CoI2O9 (0001) in P-3c1 (from the bulk band edges) was studied in ML-r²SCAN+U, where its ionisation energy equals 9.22 eV.
C23H28NO3P in P1 was studied in ML-HSE, where its predicted band gap E_g equals 4.68 eV.
Oxygen on the phosphorus site in ordered In0.75Al0.25P in P-43m was studied in ML-r²SCAN with HSE06 band edges (remark: further charges may be stable), where its (0/-) charge transition level above the VBM equals 1.44 eV.
Within ML-r²SCAN+rVV10, Mg(0001) on Ga2O3(100) (β-gallia structure) (remark: this method failed a lab check) is found to have an ideal work of separation of 0.90 J/m².